A fitted model's guesses for known or invented materials (not simulated directly).

| Crystal | Space group | Case | Theory | Remark | Result |
|---|---|---|---|---|---|
| F1 O4 Y3(0001) | R-3m | from the bulk band edges | ML-r²SCAN | - | ionisation energy 6.40 eV |
| Al(111)/1L BiOBr junction | - | - | ML-r2SCAN+rVV10 | - | rigid work of separation 0.29 J m-2 |
| C13H14N2O6S | P-1 | - | ML-r²SCAN | - | electronic contribution to the dielectric constant 2.91 |
| InGaP2(001) with a NiAl overlayer | - | - | ML-r2SCAN with HSE06 band edges | this method failed a lab check | ΦBn 0.78 eV |
| O46 W11 Y8(021) | P2 | - | ML-r²SCAN | - | γ_surf 0.65 J m-2 |
| Ca1 Ge1 O3 | Pnma | interstitial Co atom | an ML model of the study of a defect (r2SCAN, against HSE06's band edges) | further charges may be stable | mid-gap defect formation energy in the most favourable chemical-potential limit 2.95 eV |
| P-3m1 MgCl2(0001) on R-3m Sr3P2O8(0001) | - | - | ML-r2SCAN+rVV10 with HSE06 band edges | - | valence band step from the substrate to the film -3.63 eV |
| Ca1 Cu2 Hg1 O6 Sr2(101) | P4/mmm | - | ML-r²SCAN | - | γ_surf 0.93 J m-2 |
| CuAu(101) on PbWO4(001) (scheelite structure) | - | - | ML-r2SCAN+rVV10 | this method failed a lab check | interface separation energy 0.59 J m-2 |
| stack with a mixed oxide of niobium (50%) and titanium (50%) between amorphous SiO2 and amorphous HfO2 at a coverage of 3.6×10¹⁴ cations/cm² | - | - | ML-r²SCAN | a learned potential made the glass; this method failed a lab check; the HfO2 is largely crystalline | Vt shift -0.164 V |
| Ta3B4 on AlN(000-1) | - | - | ML-r2SCAN with HSE06 band edges | this method failed a lab check | ΦBn 2.17 eV |
| Be2C(111) with a SrGa4O7(100) overlayer | - | - | ML-r2SCAN+rVV10 | this method failed a lab check | work of separation per unit area 1.91 J m-2 |